Estimates, from a fitted model

# ML-estimated band gap E_g [eV]; ML-estimated thermal conductivity [W/(m K)]; ML-estimated Debye temperature Θ_D [kelvin]; ML-estimated dielectric constant; ML-estimated average atomic volume [Å³]
GaAs0.47P0.53: 2.0 21.7 390 12 21.3
Ho2K0.075Na0.225O2.92: 5.7 2.28 390 17 14.26
Rb2SnIBr5: 2.2 0.475 120 8 36.1
CdV0.4Cr1.6Se4: 1.0 2.26 230 13 22.1
MoS1.92Se0.08: 1.8 53 310 13 17.80
Cs2EuSnS4: 2.2 0.91 160 9 32.5
Sn0.3Zn0.7S: 2.0 1.20 270 18 21.4
BiO9W2Y: 3.3 1.49 330 27 13.75
Si0.95Ge0.05C: 2.8 155 1100 10 10.48
CaTa2P6O21: 4.9 3.35 410 9 14.45
Mo3O16Rb2Te3: 3.2 1.26 270 21 15.56
PtC5O2K4H6Cl: 3.5 1.14 240 5.6 15.27
LiHoS2: 3.5 2.87 310 15 20.5
Rb3LiMoBr8: 1.8 0.51 130 6.7 32.3
Mg2Si0.1Ge0.9: 0.70 4.26 490 22 21.7
BaZnSeO: 3.3 2.01 250 13 21.6
BaIn2SnTe6: 0.9 0.429 150 18 35.8
LiCuTlW2O7: 2.0 1.38 300 21 12.65
Mg6InAs2N3: 1.6 3.80 470 19 15.25
Cd0.04Sr0.96O: 5.3 4.79 420 15 16.94
Li2ZnSn3S8: 2.1 1.58 290 12 21.0
ZnS0.9O0.1: 3.2 6.3 340 9 19.01
Li2PHO3: 8.1 2.77 460 5.3 10.78
Na2CdSnO4: 3.5 4.79 430 11 12.38